Estimates for ideal, clean interfaces

According to ML-predicted r²SCAN+rVV10, Pm-3m ScPd3(110) on C2/m TaAs2(20-1) has a work of separation of 2.63 J/m².